# Learned estimates of DFT results for possibly hypothetical materials (not simulated directly)

When aluminum-carbon-hydrogen glass (11 at.% Al, 40 at.% C and 49 at.% H, mass density 2.378 g cm⁻³) is calculated with ML-r2SCAN+rVV10 (remark: a learned potential made the glass; the potential biases the coordination), the mean number of nearest neighbours is 4.
When glassy copper-zirconium-aluminum (50 at.% Cu, 47 at.% Zr and 3 at.% Al) is calculated with ML-r2SCAN (remark: a learned potential made the glass), the mean number of nearest neighbours is 12.
When germanium-arsenic-selenium glass (24 at.% Ge, 47 at.% As and 29 at.% Se) is calculated with ML-r2SCAN+rVV10 (remark: a learned potential made the glass), the mean number of nearest neighbours is 3.
We ran ML-r2SCAN+rVV10 on SiC:H glass (12 at.% Si, 83 at.% C and 5 at.% H, mass density 2.766 g cm⁻³) (remark: a learned potential made the glass; the potential biases the coordination) and found that its mean number of nearest neighbours is 4.
When silicon-arsenic-tellurium glass (32 at.% Si, 32 at.% As and 36 at.% Te) is calculated with ML-r2SCAN+rVV10 (remark: a learned potential made the glass), the mean number of nearest neighbours is 3.
We ran ML-r2SCAN on amorphous Co64Hf19Nb11Ge6 (remark: a learned potential made the glass) and found that its mean number of nearest neighbours is 12.
When SiC₁.₉₄₁ glass (mass density 2.513 g cm⁻³) is calculated with ML-r2SCAN+rVV10 (remark: a learned potential made the glass; the potential biases the coordination), the mean number of nearest neighbours is 4.
When arsenic-selenium-sulfur glass (4 at.% As, 86 at.% Se and 10 at.% S) is calculated with ML-r2SCAN+rVV10 (remark: a learned potential made the glass), the mean number of nearest neighbours is 2.